formula; space group; system; functional; remark; result
Zr2CoGa2; C2/m; -; ML-r²SCAN; -; plasma frequency 2.29 eV
orthorhombic BaSiSe₂S; Pnma; -; ML-r2SCAN+rVV10; -; mean electron effective mass 0.81 m_e
orthorhombic SrPt₂In₃; Cmcm; -; ML-r²SCAN; -; shear modulus 27.9 GPa
monolayer WSe2 on NbSe2; -; -; ML-r2SCAN+rVV10 with HSE06 band edges; this method failed a lab check; electron barrier 1.85 eV
orthorhombic BaGeSe₃; Cmc2₁; (010) face; ML-r2SCAN+rVV10; -; surface energy 0.33 J/m2
Al(111) grown on InS(101); -; -; ML-r2SCAN+rVV10; this method failed a lab check; work of separation 0.83 J/m²
tetragonal ordered InAs₀.₅P₀.₅; P-4m2; magnesium on the indium site (Mg(In)); ML-r2SCAN+rVV10 with HSE06 band edges; further charges may be stable; transition level above valence band (0/-1) 0.02 eV
orthorhombic Ti₂B₃; Pmmn; -; ML-r²SCAN; -; plasma frequency 3.99 eV
amorphous Si86Cu7B7; -; -; ML-r²SCAN; "a learned potential made the glass; the modulus is about 15% above a fully relaxed glass's"; Young's modulus 101 GPa
orthorhombic CrRe₂S₂; Pbcm; -; ML-r²SCAN; -; predicted band gap 0.00 eV
orthorhombic Ni₂GaSbN₄; Pna2₁; -; ML-r²SCAN; -; electronic permittivity by r2SCAN 8.7
bilayer Re₃Te₄Cl; -; -; ML-r2SCAN+rVV10; this method failed a lab check; work of separation 0.341 J/m²